These calculated values have been blurred a little, so none is exact

* diamond cubic Si [Fd-3m], Te occupying one Si site and Ge at a site normally held by Si side by side: approximate HSE06 depth of the +2/+1 level below the CBM 0.94 eV